Output of a DFT surrogate (not calculations)

YInO3/YLuO3 on KTa0.25Nb0.75O3(001) / an ML model of a dielectric-dependent hybrid+SOC (remark: this method failed a lab check) / CBM of YLuO3 relative to YInO3: 1.85 eV
monoclinic Pd4GaGe3 (palladium gallium germanide) [Cm, No. 8] / ML-r²SCAN / rigidity modulus: 43.7 GPa